None of the values below was calculated or measured; each is a machine-learned estimate of what the named method would yield. Some random noise has been added.

In this work, the relaxed separation work for Ga2O3(100) (β-gallia structure) coated with Sn(100), with Zr at an areal density of 4.9 nm^-2 at the boundary (remark: not checked against measurements) at the ML-estimated r2SCAN level is 0.9 J m-2.
Density functional theory with ML-estimated HSE06 puts the complex binding energy (neutral pair from neutral constituents, positive means attraction) for interstitial Al next to interstitial Al in diamond cubic Si (Fd-3m) at 1.06 eV.
For an interface between amorphous SiO2 and SiGe3(001) containing P occupying one Si site (remark: an idealized interface; a learned potential made the glass), the ML-estimated r2SCAN bulk-to-interface segregation energy is -0.60 eV.
The predicted pairing energy (neutral pair from neutral constituents, energy released on pairing) for the manganese-vacancy pair (Mn_i–Va_O) in cuprite Cu2O, using ML-estimated HSE06, is 1.4 eV.
Note on the (Sb(O)–W(i)) defect complex in bixbyite In2O3 (Ia-3): pair binding energy for neutral pair from neutral constituents (energy released on pairing) with ML-estimated HSE06 is 1.2 eV.
With ML-estimated r²SCAN+rVV10, the work of adhesion (energy per area to part the interface into relaxed surfaces, leaving the impurity where the energy is lower) for a layer of Pb(001) on a substrate of TaSi2(11-21) (C40 structure) with 6.1 atoms of N per square nanometre sandwiched between them (remark: this method has passed no lab check, and failed one on pairs that react) is about 0.7 J m-2.
For substitutional B on the Si site at the PtAl2/Si(110) interface (remark: an idealized interface), the solute segregation energy (energy with the dopant at its preferred interface site less that with it in the semiconductor) expected from ML-estimated r2SCAN is -0.62 eV.
If you need the segregation energy for the Se_Si substitutional defect located at the Si(001)/Y2C boundary (remark: an idealized interface), ML-estimated r2SCAN gives -2.73 eV.
Method: ML-estimated HSE06; property: capture energy (drop in energy on adding one neutral interstitial to the neutral cluster); structure: Ge containing an extra vanadium atom between lattice sites attached to a vacancy whose nearest neighbours include four Te; value: 0.95 eV.
The value we adopt for the ML-estimated r2SCAN segregation energy (best interface site versus semiconductor bulk, negative values favour pile-up) of the Ir/Ge(001) heterointerface hosting substitutional Be on the Ge site (remark: an idealized interface) is about -0.88 eV.
System: a pair made of the carbon self-interstitial and an interstitial zirconium atom in zinc-blende silicon carbide; functional: ML-estimated HSE06; binding energy (positive if they attract) (between neutral defects): 2.60 eV.
In the case of a single Cu interstitial at the boundary between Si(001) and a film of amorphous Y0.8Al0.2O1.5 (remark: an idealized interface; a learned potential made the glass), the segregation energy from ML-estimated r2SCAN is about -0.9 eV.
For reference, the ML-estimated r2SCAN relaxed film-substrate work of separation for the Ta(110)/Ni2Si(100) (Co2Si structure) boundary decorated with 7.7 atoms of Ti per square nanometre (remark: not checked against measurements) is 4.3 J m-2.
Applied to interstitial Ta next to substitutional Si on the N site in aluminum nitride, ML-estimated HSE06 gives the E$_b$ (neutral defects, > 0 is attractive) as 5.6 eV.
